Estimates for ideal, clean interfaces

Calculations on TiSe2 (0001) on a Mg3Sb2 (0001) substrate with estimated r²SCAN+rVV10 (remark: this method failed a lab check: work of separation) yield a work per unit area to separate the interface into two free surfaces of 0.7 J m⁻².

Calculations on AlN (0001)B on a SrSe (100) substrate with estimated r²SCAN+rVV10 yield a work per unit area to separate the interface into two free surfaces of 1.1 J m⁻².